Estimates, from a fitted model

Columns: ML-estimated volume modulus [gigapascals]; ML-estimated thermal conductivity [W/mK]; ML-estimated formation enthalpy per atom [eV/atom]
Sr3Ge6O12Cl2: 70 1.95 -2.3
BaN7Si4Yb: 177 9.1 -1.5
TaNi (Pm-3m): 201 32.2 -0.22
AgSi2: 87 10.7 0.09
Al0.9Mg0.006In0.024Zn0.07 (Fm-3m): 75 72 -0.04
ScN2: 188 23.3 -1.2
SrSe2: 47.0 1.75 -1.5
FeSiH6O6: 68 2.19 -1.6
Ca0.98Mg0.02CO3 (Pnma): 70 1.84 -2.5
Rb3LuMo4O15: 32.3 1.56 -2.3
Ta0.57W0.43: 242 57 -0.09
PrSiTi4O4: 155 6.1 -2.5
Ba2Au2SeF14: 32.8 0.78 -2.3
Y2Ir2WO9: 181 3.53 -2.4
Cu3N0.98O0.045Se0.005: 114 5.2 0.18
Sc2MoO6: 168 5.8 -3.0
AsPb2Br2O3: 33.3 0.84 -1.3
P0.94N0.06 (Cmce): 26.5 12.8 -0.01
TiCl0.8I0.2O (P2_1/m): 32.9 2.99 -2.6
K2TeF6: 22.2 1.00 -2.6
Cs10CdCo3Cl18: 16.7 0.61 -1.9
Rb3TbH6: 16.8 1.82 -0.40
Os0.9Mn0.1: 373 56 -0.03
Sb2Zn3O8: 142 4.73 -1.7